Rough figures, taken from calculations and perturbed at random

Q: What does approximate hybrid DFT (HSE06) give for Sc_{Hf}-Sn_{Hf} in monoclinic HfO₂ (space group P2₁/c)?
A: The pair binding energy for (Sc_{Hf}-Sn_{Hf})⁰ formed from Sc_{Hf}⁰ + Sn_{Hf}⁰ (positive = bound) is 0.26 eV.

Task: estimate the approximate hybrid DFT (HSE06) result for Zn_{Ga}-Va_{Ga} in β-Ga₂O₃ (space group C2/m) (remark: Zn_Ga–v_Ga(-3) may not be converged; Zn_Ga–v_Ga can rearrange into a lower defect; the host may rearrange around v_Ga(-2); v_Ga can rearrange into a lower defect).
Answer: pair binding energy for (Zn_{Ga}-Va_{Ga})³⁻ formed from Zn_{Ga}⁻ + Va_{Ga}²⁻ (positive = bound) -0.13 eV

Task: estimate the approximate hybrid DFT (HSE06) result for Ca_{Ga}-Zn_{Ga} in wurtzite GaN (space group P6₃mc).
Answer: pair binding energy for (Ca_{Ga}-Zn_{Ga})⁻ formed from Ca_{Ga}⁰ + Zn_{Ga}⁻ (positive = bound) 0.36 eV

Task: estimate the approximate hybrid DFT (HSE06) result for Ag_{Si}-Hᵢ in diamond cubic Si (space group Fd3̄m).
Answer: pair binding energy for neutral defects (positive = bound) 1.79 eV